These calculated values have been blurred a little, so none is exact.

The approximate r²SCAN unrelaxed work of separation for PdW on amorphous Al2O3 (remark: a learned potential made the glass) is 1.14 J/m².
Modelling monolayer SnO on a Pt(100) electrode with approximate r2SCAN+rVV10, one finds that the unrelaxed work of separation is 2.45 J/m².
In approximate r²SCAN, the unrelaxed work of separation associated with a film of crystalline OsRu on Al2O3, with 2 O/nm² at the interface (remark: a learned potential made the glass) is about 1.03 J/m².
The unrelaxed work of separation for a film of BaCu on ZrO2 (remark: a learned potential made the glass), according to approximate r²SCAN, is about 2.78 J/m².
For monolayer GaSe on a W(110) electrode (remark: the sheet didn't stay whole), the unrelaxed work of separation expected from approximate r2SCAN+rVV10 is 1.90 J/m².
Approximate r2SCAN+rVV10 puts the unrelaxed work of separation for monolayer MoSSe (S side down) on a RuAl(110) electrode at about 2.17 J/m².
The short answer is that the approximate r2SCAN+rVV10 unrelaxed work of separation for monolayer GeS on a CoSi2(110) electrode (remark: the sheet didn't stay whole) is 1.96 J/m².
The entry for crystalline V on amorphous ZrO2 with 4.5 O/nm² between them (remark: a learned potential made the glass) records the approximate r²SCAN unrelaxed work of separation as about 3.78 J/m².
Applied to a film of crystalline Nb3Sc on Al2O3, with 4.5 O/nm² at the interface (remark: a learned potential made the glass), approximate r²SCAN gives the unrelaxed work of separation as 2.24 J/m².
With the approximate r2SCAN+rVV10 functional, the unrelaxed work of separation for monolayer α-In2Se3 (tetrahedral In down) on a VS2 electrode works out to 0.20 J/m².
For a film of Ba3Ta on SiO2 (remark: a learned potential made the glass), we find the approximate r²SCAN unrelaxed work of separation to be 2.58 J/m².
Entry for monolayer WSe2 on a Cr(110) electrode: approximate r2SCAN+rVV10 unrelaxed work of separation = 1.74 J/m².
Density functional theory with approximate r2SCAN+rVV10 puts the unrelaxed work of separation for monolayer HfSe2 on a Pt(110) electrode at 1.16 J/m².
